Machine-learning estimates, not calculations

| crystal | symmetry | system | functional | remark | result |
|---|---|---|---|---|---|
| 4H-SiC | P63mc, hexagonal | complex formed by a substitutional Pt impurity at the C site and a C vacancy | ML-predicted HSE06 | shallow levels aren't counted | (1-/2-) charge transition level below the CBM 0.38 eV |
| monoclinic HfO2 | P21/c | P on O's site next to Sc on Hf's site | ML-HSE06 | shallow levels aren't counted | (0/2-) charge transition level below the CBM 2.86 eV |